Approximate values: calculated results with some random noise added.

For the highest transition-state energy among solute hops of yttrium-vacancy-assisted migration of yttrium-site scandium in bixbyite O3Y2 (#206, charge state -3), approximate r2SCAN yields about 2.81 eV.
If approximate r2SCAN is used for W migration by the vacancy mechanism in SnO2 (P42/mnm, rutile, on Sn's site, paired with a vacancy of Sn, charge -2), the resulting highest transition-state energy among solute hops is 4.13 eV.
In the case of oxygen-vacancy-assisted migration of oxygen-site sulfur in rhombohedral AlLaO3 (#167, charge state +2), the highest transition-state energy among solute hops from approximate HSE06 is about 0.9 eV.
Property: highest transition-state energy among solute hops; system: sulfur-vacancy-assisted migration of sulfur-site nitrogen in zinc blende SZn (#216, charge state -1) (remark: The lowest form's or the saddle's largest moves, in the smaller cell and then in HSE06, add up to over 0.8 Å, so HSE06's value is less sure); approximate r2SCAN value: 3.11 eV.
For oxygen-vacancy-assisted migration of oxygen-site sulfur in bixbyite In2O3 (#206, charge state +2), approximate r2SCAN gives the highest transition-state energy among solute hops as about 2.4 eV.
Method: approximate r2SCAN; property: highest transition-state energy among solute hops; structure: oxygen-vacancy-assisted migration of oxygen-site carbon in monoclinic HfO2 (#14, charge state 0); value: about 2.73 eV.
If you need the highest transition-state energy among solute hops for arsenic-vacancy-assisted migration of arsenic-site selenium in AsGa (charge state +2) (remark: The guest and the vacancy have formal charges of one sign, so they may repel, and be kept together only by the definition), approximate r2SCAN gives 1.68 eV.
Within the approximate HSE06 approximation, the highest transition-state energy among solute hops for carbon-vacancy-assisted migration of carbon-site oxygen in 4H-CSi (#186, charge state 0) takes the value about 2.78 eV.
In this work, the highest transition-state energy among solute hops for zirconium-vacancy-assisted migration of zirconium-site titanium in rock salt NZr (#225) (remark: The lowest form has the vacancy as far from the guest as the definition allows, so they may repel, and be kept together only by the definition) at the approximate r2SCAN level is 4.00 eV.
System: oxygen-vacancy-assisted migration of oxygen-site chlorine in rutile O2Sn (#136, charge state +1) (remark: The lowest form has the vacancy as far from the guest as the definition allows, so they may repel, and be kept together only by the definition); functional: approximate HSE06; highest transition-state energy among solute hops: 2.78 eV.
The value we adopt for the approximate HSE06 highest transition-state energy among solute hops of Si migration by the vacancy mechanism in TiO2 (P42/mnm, rutile, on Ti's site, paired with a vacancy of Ti, charge -4) is about 1.41 eV.
Going by approximate HSE06, the highest transition-state energy among solute hops for titanium-vacancy-assisted migration of titanium-site magnesium in rutile O2Ti (#136, charge state -6) (remark: 1 of the search's elastic bands or relaxations gave no result, which could hide a lower path; The guest and the vacancy have formal charges of one sign, so they may repel, and be kept together only by the definition) should be about 1.3 eV.
Applied to Ge migration by the vacancy mechanism in NiSi (Pnma, orthorhombic, on Ni's site, paired with a vacancy of Ni), approximate r2SCAN gives the highest transition-state energy among solute hops as about 0.72 eV.
Result for niobium-vacancy-assisted migration of niobium-site ruthenium in Nb, approximate r2SCAN level, highest transition-state energy among solute hops: 1.7 eV.
